Formula & Space group & Method & Result \\
\hline
Cr9Si2O15(CH3)2(LaO3) & P-3 & ML-r²SCAN+U+rVV10 & maximum local magnetic moment 2.95 μB \\
La5NiTe2 & Pbam & ML-r²SCAN+rVV10 & transport spin polarization P_t 4 % \\